Rough figures, taken from calculations and perturbed at random

Ge-I, interstitial F atom and Al substituting for Ge side by side by approximate HSE06 -> ε(0/-2) − E_V 1.04 eV
corundum (Al2O3), Ge at an Al site next to a V_O vacancy by approximate HSE06 (remark: Ge_Al–v_O can rearrange into a lower defect) -> transition level above valence band (+3/+1) 2.28 eV
monoclinic ZrO2 (P21/c), Ca_Zr substitution paired with substitutional La on the Zr sublattice by approximate HSE06 (remark: the host may rearrange around Ca_Zr–La_Zr(0); the host may rearrange around Ca_Zr(0)) -> complex binding energy for total charge 0 0.6 eV
zinc-blende SiGe, nearest-neighbor pair of antimony in place of one silicon atom and boron replacing a germanium atom, an ordered alloy by approximate HSE06 -> binding energy (Fermi level at mid-gap) 0.64 eV
hexagonal GaN, S at a N site paired with S in place of one N atom by approximate HSE06 -> E_B (neutral) -0.43 eV
monoclinic HfO2 (P21/c), titanium replacing a hafnium atom by approximate HSE06 -> transition level for -1/-2 relative to the VBM 4.98 eV
Y2O3 (Ia-3), mobile interstitial Na in charge state +1, bixbyite by approximate r2SCAN -> long-range migration barrier (in all three dimensions) 1.04 eV
MgO (Fm-3m), Ga occupying one Mg site as a nearest neighbour of a vacancy on the O sublattice by approximate HSE06 -> defect-pair binding energy for Ga_Mg(+1) + v_O(+2) → Ga_Mg–v_O(+3) -1.23 eV
diamond cubic Si (Fd-3m), single Ga atom replacing Si adjacent to Pt at a site normally held by Si by approximate HSE06 -> neutral-state association energy 0.64 eV
zinc-blende ZnSe (F-43m), Li_Zn-V_Se complex by approximate HSE06 -> ε(+1/-1) referenced to the valence band edge 1.41 eV
4H-SiC (P63mc), Be on Si's site next to vanadium (V, which isn't a vacancy) on Si's site by approximate HSE06 hybrid DFT -> binding energy Eb for neutral defects (positive means attraction) 1.5 eV
tetragonal SrTiO3, extra H atom between lattice sites adjacent to the Al_Ti substitutional defect by approximate HSE06 (remark: sensitive to the host's soft mode; the perfect host can distort, which the reference lacks) -> binding energy (Fermi level at the host's own trapped hole's level) -0.16 eV
α-quartz SiO2, substitutional C on the O site adjacent to the C_O substitutional defect by approximate HSE06 (remark: C_O–C_O(-2) has rearranged away from the named sites) -> -1/-2 level relative to the VBM 7.47 eV
rutile SnO2, antimony in place of one tin atom next to zinc in place of one tin atom by approximate HSE06 -> binding energy (positive if they attract) (Sb_Sn(+1) + Zn_Sn(-2) → Sb_Sn–Zn_Sn(-1)) 1.07 eV
zinc-blende InP, Be_In substitutional defect as a nearest neighbour of the N_P substitutional defect by approximate HSE06 -> binding energy (positive if they attract) (Be_In(-1) + N_P(0) → Be_In–N_P(-1)) -0.01 eV
c-BN, Si substituting for B beside substitutional S on the N sublattice by approximate HSE06 -> energy lowering upon pairing, S_N(+1) + Si_B(-1) → S_N–Si_B(0) 0.35 eV
quartz-type GeO2, S on the O site paired with a O vacancy [0] by approximate r2SCAN (remark: The program warned of excitonic_instability at the lowest form or on the highest hop, so an electronic state may not be the lowest; At the highest saddle the closed shell isn't the lowest electronic state) -> energy barrier for diffusion (excluding formation) (along [0 0 1]) 2.96 eV
CuAu-I ordered InGaAs2 (P-4m2), C replacing an As atom paired with Te on the As site, an ordered alloy by approximate HSE06 -> reaction energy gain for C_As(-1) + Te_As(+1) → C_As–Te_As(0) 0.17 eV
Hf0.5Zr0.5O2 in hafnia's polar orthorhombic form, with Hf and Zr in alternate (001) planes, La_Zr-Si_Hf complex by approximate HSE06 (remark: the host may rearrange around La_Zr–Si_Hf(+1); the host may rearrange around La_Zr–Si_Hf(+2)) -> ε(+2/+1) − E_V 0.84 eV
wurtzite ZnO (P63mc), silver atom occupying a zinc site next to sodium on the zinc site by approximate HSE06 (remark: a level of Na_Zn may be missing) -> binding energy (positive if they attract) (Ag_Zn(0) + Na_Zn(-1) → Ag_Zn–Na_Zn(-1)) 0.58 eV
wurtzite BeO, interstitial H atom adjacent to the B_Be substitutional defect by approximate HSE06 -> E(0/-2) − E_VBM 7.73 eV
wurtzite AlN, single Sc atom replacing Al with a single B atom replacing Al as its nearest neighbour by approximate HSE06 -> ε(0/-1) referenced to the valence band edge 5.43 eV
crystalline InGaZnO4, with Ga and Zn ordered in rows, Al on the Zn site next to Sn in place of one Ga atom by approximate HSE06 -> binding energy of the neutral pair -0.06 eV
ZnS (F-43m), interstitial N atom carrying total charge +1, zinc-blende, unpaired electrons: 2 by approximate r2SCAN (remark: If the spin changes on the way, to 0 unpaired electrons, the barrier in r2SCAN could be as low as 1.32 eV; If the spin changes on the way, to 0 unpaired electrons, the barrier in HSE06 could be as low as 1.35 eV; In r2SCAN, in the smaller cell, this record's own spin lies at only 1.59 eV at the highest saddle of the path with 0 unpaired electrons) -> kinetic barrier to long-range diffusion (in all three dimensions) 2.14 eV